Surrogate-model predictions

[ML-HSE06] polar orthorhombic HfO2, complex of Lu in place of one Hf atom and substitutional Zr on the Hf sublattice (remark: shallow levels aren't counted): 0/-1 thermodynamic level (from VBM) = 0.56 eV
[ML-HSE06] rhombohedral perovskite LaAlO3, interstitial Mn beside substitutional Ca on the Al sublattice (remark: shallow levels aren't counted): +1/0 level relative to the VBM = 2.91 eV
[estimated HSE06] wurtzite AlN, gallium at an aluminum site next to an iron atom at an interstitial site (remark: shallow levels aren't counted): +3/+2 charge-state transition energy above the VBM = 0.26 eV
[ML-estimated HSE06] C [Fd-3m], F at an interstitial site adjacent to Re substituting for C: complex binding energy, Re_C(+2) + F_i(-1) → Re_C–F_i(+1) = 2.99 eV
[ML-predicted HSE06] Hf0.5Zr0.5O2 in hafnia's polar orthorhombic form, with Hf and Zr in alternate (001) planes, Mn_i defect next to the Mn_i defect (remark: shallow levels aren't counted): transition level above valence band (-1/-2) = 4.69 eV
[ML-estimated HSE06] β-Ga2O3 [C2/m], La_Ga substitution next to Sb on the Ga site (remark: shallow levels aren't counted): +2/0 ionization level above the VBM = 3.37 eV
[ML-predicted HSE06] 4H-SiC, Sn on Si's site next to interstitial Co: complex binding energy, Sn_Si(0) + Co_i(0) → Sn_Si–Co_i(0) = 0.13 eV
[estimated HSE06] zinc-blende GaAs, K on Ga's site next to Mg on Ga's site: binding energy (positive if they attract) (K_Ga(0) + Mg_Ga(-1) + h⁺ → K_Ga–Mg_Ga(0)) = 0.44 eV
[surrogate r2SCAN] garnet Y3Al5O12, Ca atom at an interstitial site carrying total charge +2: long-range migration barrier = 0.82 eV
[ML-HSE06] α-GaN, Be on Ga's site next to interstitial Ni: binding energy of the pair in charge state 0 = 1.3 eV
[estimated HSE06] sinoite (Si2N2O), nearest-neighbour configuration of Mg occupying one Si site and C substituting for N (remark: shallow levels aren't counted): transition level above valence band (+1/0) = 1.15 eV
[ML-r2SCAN] HfSiO4 [I41/amd], Se migration by the interstitial mechanism, zircon-type, charge +4: kinetic barrier to long-range diffusion = 1.86 eV
[surrogate HSE06] zinc-blende InP [F-43m], complex of one Ag atom in place of a host In atom and the Cd-on-In substitution at nearest-neighbour separation: neutral binding energy = 0.28 eV
[ML-predicted HSE06] m-ZrO2, Zn_Zr-V_O complex: binding energy (positive if they attract) (between neutral defects) = 7.09 eV
[ML-HSE06] zinc-blende ZnTe, rhenium atom occupying a zinc site paired with a copper atom at an interstitial site (remark: shallow levels aren't counted): transition level above valence band (+2/+1) = 0.73 eV
[ML-predicted HSE06] diamond cubic Si [Fd-3m], Bi_Si substitution beside an Ag_Si substitution (remark: shallow levels aren't counted): thermodynamic +1/0 level above the valence band = 0.33 eV
[ML-estimated HSE06] MgO [Fm-3m], nearest-neighbor pair of a Cu interstitial and a Cl atom at an interstitial site: binding energy at E_F = the valence band's top = -0.85 eV
[ML-estimated HSE06] diamond-cubic Ge, complex of N substituting for Ge and P substituting for Ge: charge-neutral pair binding energy = 1.47 eV
[ML-estimated HSE06] anatase TiO2 [I41/amd], Al_Ti-Cr_i pair: neutral complex dissociation energy = 3.21 eV
[ML-predicted HSE06] molybdenite (MoS2) [P63/mmc], Na-on-Mo substitution immediately neighbouring the Na_Mo substitutional defect: binding energy with pair and constituents neutral = 1.87 eV
[surrogate HSE06] wurtzite BeO, Ti_Be substitutional defect and one F atom in an interstitial position on neighbouring sites (remark: shallow levels aren't counted): transition level below conduction band (+2/+1) = 9.32 eV
[estimated r2SCAN] SrTiO3 [I4/mcm], P migration by the vacancy mechanism, tetragonal, on O's site, paired with a vacancy of O, charge -1: migration energy = 2.29 eV
[estimated HSE06] quartz-type GeO2, In occupying one Ge site and a single Si atom replacing Ge on neighbouring sites: binding energy (positive if they attract) (Fermi level at mid-gap) = 0.13 eV
[ML-predicted HSE06] cubic Y2O3 [Ia-3], Zn at a site normally held by Y immediately neighbouring substitutional Zr on the Y site (remark: shallow levels aren't counted): ε(-2/-3) − E_V = 5.6 eV